Surrogate-model predictions

With surrogate HSE06, we obtain for a single Zn atom replacing Al with a single Sn atom replacing Al as its nearest neighbour in wurtzite AlN (P63mc) a binding energy with pair and constituents neutral of 4.39 eV.

Calculations on La at a site normally held by Al in the first coordination shell of Na substituting for Al in θ-Al2O3 (C2/m) with ML-estimated HSE06 yield a binding energy at E_F = mid-gap of 0.24 eV.

With estimated HSE06, we obtain for a complex of Al replacing an In atom and Sr at an In site in crystalline InGaZnO4, with Ga and Zn ordered in rows a stabilization energy of the pair in Al_In(0) + Sr_In(0) → Al_In–Sr_In(0) of 0.42 eV.

With ML-estimated HSE06, we obtain for the nearest-neighbour pair of interstitial Cu and a single O vacancy in monoclinic HfO2 an energy lowering upon pairing, v_O(0) + Cu_i(0) → v_O–Cu_i(0) of 1.71 eV.

With estimated HSE06, we obtain for the Mg_Si substitutional defect immediately neighbouring Cr at an interstitial site in silicon a binding energy (positive if they attract) (Fermi level at mid-gap) of 1.55 eV.

Calculations on a nearest-neighbor pair of a H interstitial and interstitial Be in wurtzite GaN with estimated HSE06 yield a stabilization energy of the pair in Be_i(+2) + H_i(-1) → Be_i–H_i(+1) of 2.06 eV.

With surrogate HSE06, we obtain for Be substituting for In adjacent to Ga at a site normally held by In in bixbyite In2O3 a binding energy of the pair in charge state +1 of 0.23 eV.

With estimated HSE06, we obtain for the Sb_Ga-Si_Ga pair in β-Ga2O3 (C2/m) a binding energy with the Fermi level at the conduction band's bottom of 0.13 eV.

Calculations on one B atom in place of a host Zn atom and a single Ga atom replacing Zn side by side in zincite (ZnO) with surrogate HSE06 yield a binding energy at E_F = the valence band's top of -0.47 eV.